ML-r2SCAN gives Cs(NH3)NH2 [Pnma] a total IR intensity of 3428 km/mol.